All results below come from a machine-learned surrogate that estimates what the named method would give; none is a calculation or measurement. Some random noise has been added.

Applied to ruthenium aluminide (110) in contact with rhombohedral oxyfluoride-structured yttrium oxyfluoride (0001) across an interface containing 8.1e14 atoms/cm² of fluorine (remark: not checked against measurements), estimated r²SCAN gives the relaxed work of separation (cost per unit area of detaching the film, with the impurity on the more favourable face) as about 0.3 J/m².
Question: For the V3Ge/silicon(001) interface with the bismuth-on-Si substitution (remark: an idealized interface), what is the best-site segregation energy in estimated r²SCAN? Answer: -1.42 eV.
Density functional theory with estimated HSE06 puts the binding energy Eb (positive if bound) for neutral pair from neutral constituents for a sodium-on-zinc substitution complexed with a sulfur-on-oxygen substitution in wurtzite zinc oxide at 0.4 eV.
Modelling the In_Ge substitutional defect at the Yb3Ge5/germanium(001) interface (remark: an idealized interface) with estimated r²SCAN, one finds that the segregation energy per dopant atom is -1.17 eV.
